We used a machine-learned model to estimate what the named method would give for every value below; these are not calculations or measurements. Some random noise has been added.

Q: What is the surrogate HSE06 binding energy (positive if bound) for neutral defects for a vacancy of W next to Ge on W's site in 2H-WS2 (P63/mmc)? A: 0.60 eV.
We consider a vacancy with three S and one Bi on neighbouring lattice sites in Si-I (remark: all defects neutral), for which the surrogate HSE06 total vacancy-dopant binding energy is 10.6 eV.
Checked the surrogate r2SCAN relaxed separation work (lower of the values for leaving the impurity on the film or on the substrate) for an interface holding an amount of N equivalent to 2/3 ML between Pt(111) and Ta3N5(110) (remark: not checked against measurements) and got about 0.3 J m⁻².
For the complex binding energy for neutral pair from neutral constituents (isolated defects minus complex) of a pair made of a Co interstitial and a substitutional Ti dopant in germanium, surrogate HSE06 yields about 1.2 eV.
For the B_i defect bound to a cluster of four In substituted next to a vacancy in diamond cubic Si (Fd-3m) (remark: all defects neutral), the stepwise interstitial binding energy expected from surrogate HSE06 is about 1.80 eV.
What does surrogate HSE06 give for the total binding energy (neutral cluster relative to all its separate neutral parts, positive if bound) of a monovacancy with two Sb and one Sn substituted in its first shell in Si? 4.0 eV.
Question: For one Cu atom in an interstitial position at the CoSi2/Ge(111) interface (remark: an idealized interface), what is the dopant segregation energy (positive if the dopant prefers the semiconductor interior to every interface site) in surrogate r2SCAN? Answer: -0.8 eV.
